Machine-learning estimates, not calculations

[surrogate HSE06] β-Ga2O3 in C2/m, nearest-neighbor pair of nitrogen substituting for oxygen and carbon in place of one oxygen atom (remark: shallow levels aren't counted): ε(+4/+3) referenced to the valence band edge = 0.95 eV